ML-r²SCAN+rVV10 gives Cd2ICl in P321 a ΔE to next CB of 1.69 eV.
ML-r2SCAN gives orthorhombic cesium sulfamate in Pnma a ΔE to next CB of 1.00 eV.